Machine-learning estimates for materials that may not exist (not first-principles results)

When orthorhombic MgHgGe2As4 (P2221, no. 17) is calculated with ML-HSE, the predicted band gap E_g is 0.6 eV.
We ran an ML model of a learned potential on amorphous As60Te40 and found that its dens. is 5.2 g/cm³.